Rough figures, taken from calculations and perturbed at random

Formula	Case	Theory	Remark	Transition level above valence band (+1/-1) [eV]
m-hafnium oxide	(In_{Hf} + S_{O}) complex	approximate DFT-HSE06	a level of In_Hf–S_O may be missing	1.83